Approximate values: calculated results with some random noise added.

The approximate r²SCAN value of the transition level above valence band (0/-1) for the aluminum–nitrogen complex (Al_Zn–N_Te) in ZnTe (remark: at or just beyond a band edge in HSE06) is about 1.7 eV.
The approximate HSE06 data give the transition level below conduction band (+2/+1) for the barium–fluorine complex (Ba_Hf–F_O) in monoclinic HfO2 (remark: the host may rearrange around Ba_Hf–F_O(+2); a lower state of Ba_Hf–F_O(+2) may be missing; the host may rearrange around Ba_Hf–F_O(+1)) as about 4.9 eV.
Turning to a strontium atom occupying a hafnium lattice site in monoclinic HfO2 (remark: the host may rearrange around Sr_Hf(0)), the approximate PBE0 metastable transition level above valence band (0/-1) amounts to about 2.27 eV.
Here the conduction band offset (Si0.5Ge0.5 less Ge) for the Si0.5Ge0.5-on-Ge(001) heterojunction (remark: the alloy is an ordered stand-in) is given by approximate HSE06 as -0.20 eV.
We consider the hafnium–hydrogen complex (Hf_Ge–H_i) in alpha-quartz GeO2 (#152) (remark: the host may rearrange around Hf_Ge–H_i(-1)), for which the approximate r²SCAN metastable transition level above valence band (0/-1) is 3.1 eV.
The binding energy (positive if they attract) (Fermi level at the conduction band's bottom) obtained with approximate HSE06 for the hydrogen–hydrogen complex (H_i–H_i) in CuAu-type InGaAs2 (an ordered alloy) is about 1.15 eV.
The approximate r²SCAN functional places the free energy of segregation to grain boundaries for the Ag(Rh) alloy at 900 K at 0.18 eV.
Estimated conduction offset (film less substrate) for orthorhombic Na3AgO2(110)/orthorhombic Zn2SnO4(001) [spinel (100)] (approximate r2SCAN+rVV10 with HSE06 band edges): about 0.5 eV.
The binding energy (positive if they attract) (Fermi level at mid-gap) that approximate HSE06 assigns to Y on Ca's site next to interstitial F in CaF2 (Fm-3m) is 0.2 eV.
Our approximate HSE06 estimate of the binding energy (positive if they attract) (Fermi level at the conduction band's bottom) for the arsenic–fluorine complex (As_Si–F_O) in α-quartz SiO2 is about 0.74 eV.
The short answer is that the approximate r²SCAN vacancy formation energy for In migration by the vacancy mechanism in Ru (P63/mmc, hcp, on Ru's site, paired with a vacancy of Ru) is 3.15 eV.
In approximate HSE06, the shift of the band offsets (GaAs less Ge) associated with the GaAs/Ge(001) heterojunction with Se replacing an interfacial Ge atom (1.55×10¹⁴ per cm²) is about 0.40 eV.
The shift of the electron barrier for B for Si in plane 3 (site 4, with 4 Si as neighbours) at a contact of amorphous Ti0.33Si0.67 on Si, sample 4, according to approximate HSE06 + spin-orbit coupling, is about 0.75 eV.
[approximate HSE06] The metastable transition level above valence band (+4/+3) for N on O's site next to S on O's site in beta-Ga2O3 (C2/m) is 1.0 eV.
Method: approximate r2SCAN with HSE06 band edges; property: electron barrier; structure: YIr on ZnO(10-10) (remark: this method failed its lab check); value: -0.1 eV.
Density functional theory with approximate r²SCAN puts the segregation energy per defect for a (11-23) grain boundary in Ru with P in hole 2 at about -2.17 eV.
For reference, the approximate r²SCAN top of the highest hop in which the guest moves for diffusion of oxygen-site sulfur via oxygen vacancies in hexagonal La2O3 (net charge 0) (remark: At the highest saddle the closed shell isn't the lowest electronic state; In r2SCAN a state with 2 unpaired electrons is lower at the lowest form or the saddle, and no path was calculated in it) is 3.16 eV.
In the approximate r²SCAN description of the tungsten–vacancy complex (W_Hf–Vac_O) in HfZrO4 (#7, an ordered alloy), the transition level above valence band (+1/0) is 3.4 eV.
